Surrogate-model predictions

crystal	method	remark	result
BaHCl(101) [P4/nmm] with a TiPtGe(100) [F-43m] overlayer	ML-estimated r2SCAN+rVV10	-	work of separation (WoS) 1.35 J/m2
wurtzite-structured AlN(10−10)–Li(110) interface	ML-estimated r2SCAN+rVV10	this method failed its lab check	interfacial cleavage energy 1.65 J/m2
ZnS(0001)A [P6₃mc] with a WSi₂(110) [I4/mmm] overlayer	ML-estimated r2SCAN+rVV10	this method failed a lab check: work of separation	work of separation (WoS) 1.36 J/m2
Fm-3m Cu(110) on Fm-3m Cs2PbCl6(100)	ML-estimated r2SCAN+rVV10	this method failed a lab check: work of separation	work of separation (WoS) 0.4 J/m2
Im-3m W(100) on Pmc21 AlInN2(010) [wurtzite (10-10)]	ML-estimated r2SCAN+rVV10	this method failed a lab check: work of separation	work of separation (WoS) 3.56 J/m2
TbHg(110) [Pm-3m] with a HfC(100) [Fm-3m] overlayer	ML-estimated r2SCAN+rVV10	-	work of separation (WoS) 2.09 J/m2
Pd(100) [Fm-3m] with a TaSi₂(10-10) [P6₄22] overlayer	ML-estimated r2SCAN+rVV10	-	work of separation (WoS) 4.42 J/m2
Nb₃Au(100) [Pm-3n] with a Sb(0001) [R-3m] overlayer	ML-estimated r2SCAN+rVV10	-	work of separation (WoS) 2.22 J/m2
BaBiO₃(111) [C2/m] with a BP(110) [F-43m] overlayer	ML-estimated r2SCAN+rVV10	-	work of separation (WoS) 2 J/m2
BeS(110) [F-43m] with a RbAu(100) [Pm-3m] overlayer	ML-estimated r2SCAN+rVV10	-	work of separation (WoS) 0.58 J/m2
ZnWO₄(010) [P2/c] with an Y₅Si₃(10-10) [P6₃/mcm] overlayer	ML-estimated r2SCAN+rVV10	this method failed a lab check: work of separation	work of separation (WoS) 2.18 J/m2
Ti-terminated 211 MAX-structured Ti₂AlN(0001)–RuAl(110) interface	ML-estimated r2SCAN+rVV10	this method has passed no lab check, and failed one on pairs that react	interfacial cleavage energy 5.39 J/m2
Na₂S(111) [Fm-3m] with a MnPt(110) [P4/mmm] overlayer	ML-estimated r2SCAN+rVV10	this method failed a lab check: work of separation	work of separation (WoS) 0.72 J/m2
PbI₂(0001) [P6₃mc] with a GaP(111)B [F-43m] overlayer	ML-estimated r2SCAN+rVV10	-	work of separation (WoS) 0.21 J/m2
CuGaSe₂(101) [I-42d] with a PtCoO₂(01-12) [R-3m] overlayer	ML-estimated r2SCAN+rVV10	this method failed a lab check: work of separation	work of separation (WoS) 1.22 J/m2
HfO₂(10-1) [P2₁/c] with a RuIn₃(101) [P4₂/mnm] overlayer	ML-estimated r2SCAN+rVV10	-	work of separation (WoS) 1.12 J/m2